Output of a DFT surrogate for real and hypothetical materials (not first-principles results).

With ML-HSE06 + SOC, we obtain for AlAs₀.₂₅P₀.₇₅/GaAs, strained to InAs (001) (remark: this method failed a lab check) a valence band offset Ev(AlAs₀.₂₅P₀.₇₅) − Ev(GaAs) of -0.64 eV.